Estimates from a network trained on simulations for materials that may not exist:

At the ML-DFT (r2SCAN) level, Ag4 Ba1 Ca4 Ho3 Ru3 (P-62m, No. 189) shows a best-axis ρλ of 24.1 ×10⁻¹⁶ Ω m².
At the ML-DFT (r2SCAN) level, Hf1 N1 Th3 (Pmn2_1, No. 31) shows a bulk modulus of 85 GPa.
At the ML-DFT (r2SCAN) level, Cr1 Ir1 Si2 (Pna2_1, No. 33) shows an ε_1 at 633 nm of 10.2.
According to ML-r2SCAN+rVV10, B1 O1 (P-1, No. 2) has a universal anisotropy index (5G_V/G_R + K_V/K_R − 6) of 24.1.
At the ML-DFT (r2SCAN) level, Cd1 Cu1 Sr1 (P-6m2, No. 187) shows a plasmonic figure of merit −ε′/ε″ at 633 nm of 1.20.
According to ML-DFT (r2SCAN), Ag3 Ni1 Pd1 (Pna2_1, No. 33) has an imaginary dielectric function ε_2 (interband only) at 1.25 eV of 25.4.
According to ML-r2SCAN+rVV10, S3 Se1 Sn9 Y1 (P4mm, No. 99) has an ε_1 at 633 nm of 2.9.
At the ML-DFT (r2SCAN) level, Mo1 Ni6 Pt1 Ta1 Ti8 (P3, No. 143) shows a Debye velocity of 2.95 km/s.
According to ML-hybrid DFT (HSE06), Ba1 O8 P2 Zr1 (P-1, No. 2) has a sub-gap reflectivity R of 0.070.
According to ML-DFT (r2SCAN), Co4Pd3Pt3Rh6 (Fmm2) has a largest atomic magnetic moment of 2.32 μB.
According to ML-DFT (r2SCAN), Bi3 Cd8 Ga3 Rh8 Y12 (P3, No. 143) has a Poisson coefficient of 0.332.
According to ML-DFT (LDA), C4 Ta5 Ti3 (Pmc2_1, No. 26) has a ρ of 11.9 g/cm^3.
At the ML-r2SCAN+rVV10 level, C2/m Ni3Sn4(100) on Pm-3m Ca3SnO(110) shows a d_min (film–substrate) of 2.38 Å.
At the ML-hybrid DFT (HSE06) level, Co1 O5 Ra1 Sr2 (I4/mcm, No. 140) shows a sub-gap reflectivity R of 0.128.
At the ML-HSE06+SOC level, a Ga0.75Al0.25N/Al0.75In0.25N heterostructure, strained to ZnO (0001) shows a predicted energy gap of Al0.25Ga0.75N of 3.41 eV.
According to ML-r2SCAN with HSE06 band edges, VNi2Ga on Si(111) (remark: this method failed a lab check) has a hole barrier height of 0.64 eV.